Surrogate-model predictions

Formula, Symmetry, Case, Theory, Result
monoclinic HfO2, -, complex of substitutional Al on the Hf sublattice and Lu in place of one Hf atom, ML-HSE06, binding energy (positive if they attract) (Al_Hf(0) + Lu_Hf(0) → Al_Hf–Lu_Hf(0)) 1.52 eV
wurtzite GaN, -, complex of a vacancy on the Ga site and a Cr_i interstitial, ML-estimated HSE06, binding energy (positive if they attract) (v_Ga(0) + Cr_i(+2) → v_Ga–Cr_i(+2)) 3.78 eV
α-SnO, P4/nmm, B substituting for Sn directly beside Mg at a site normally held by Sn, surrogate HSE06, binding energy of the neutral pair 0.29 eV
C, Fd-3m, "-1 state of mobile interstitial Bi, diamond-cubic", ML-estimated HSE06, long-range migration barrier 5.82 eV